Estimates for ideal, clean interfaces

Formula; Method; Work of separation (WoS) [J/m²]
TiAl(001) (P4/mmm)/Co(0001) (P63/mmc) interface; ML-predicted r2SCAN+rVV10; 5.1